Estimates for ideal, clean interfaces

{"formula": "film of KAuO2(001) [Pmmm] on AlP(110) [F-43m]", "xc": "ML-r²SCAN+rVV10", "work of separation [J/m²]": 0.3}
{"formula": "P63/mmc Ta3AlC2(0001) on 4H SiC(0001)A", "xc": "ML-r²SCAN+rVV10", "remark": "this method failed a lab check: work of separation", "work of separation [J/m²]": 5.4}